Neural-network predictions for possibly hypothetical materials:

ML-HSE06 with spin-orbit coupling run on LaNiAgP2 (lanthanum nickel silver phosphide) [No. 1] finished: predicted E_gap = 0.00 eV
ML-HSE run on HfScNiSn2 [C2/m] finished: predicted E_gap = 0.00 eV